These calculated values have been blurred a little, so none is exact

In on Hf's site next to Zr on Hf's site in monoclinic HfO2 (space group P21/c) was studied in approximate HSE06, where its binding energy associated with In_Hf(0) + Zr_Hf(0) → In_Hf–Zr_Hf(0) equals -0.23 eV.